{"compound": "Al4La4PoC2S18", "space_group": "Cc", "method": "ML-r²SCAN", "elastic constant (C66) [GPa]": 18.1}
{"compound": "Cd2Ba3S4", "space_group": "C2/m", "method": "ML-r2SCAN+rVV10", "elastic constant (C66) [GPa]": 24.8}
{"compound": "PtAuY", "space_group": "Imm2", "method": "ML-r²SCAN", "elastic constant (C66) [GPa]": 44.6}
{"compound": "Cu3FeO3", "space_group": "Amm2", "method": "ML-r2SCAN+U", "elastic constant (C66) [GPa]": 30.9}
{"compound": "Au7Pd10Zn5Y7", "space_group": "Pmmm", "method": "ML-r²SCAN", "elastic constant (C66) [GPa]": 45.0}
{"compound": "BiRhSrSb", "space_group": "Cmcm", "method": "ML-r2SCAN+rVV10", "elastic constant (C66) [GPa]": 23.3}
{"compound": "Sn7Ti6O26", "space_group": "P-421m", "method": "ML-r²SCAN", "elastic constant (C66) [GPa]": 125.3}
{"compound": "Mg2Co3Pt", "space_group": "Cmmm", "method": "ML-r²SCAN", "elastic constant (C66) [GPa]": 53.8}